ML-r²SCAN+D3 gives Se₀.₄₄Si₀.₂₃As₀.₁₁Ga₀.₁₁Ge₀.₁₁ glass (remark: a learned potential made the glass) a form. energy of -0.3 eV per atom.

ML-r²SCAN+rVV10 gives cadmium calcium oxide (CdCaO₂) in Pmc2₁, orthorhombic a bulk modulus B0 of 100 GPa.

ML-r²SCAN with HSE06 band edges gives AuPb₂ on top of AlGaN₂(000-1) (remark: this method failed a lab check) an n-type SBH of 3.0 eV.

ML-r²SCAN+rVV10 with HSE06 band edges predicts that monolayer InSe on Ir(100) (remark: this method failed a lab check) has an n-type SBH of 0.8 eV.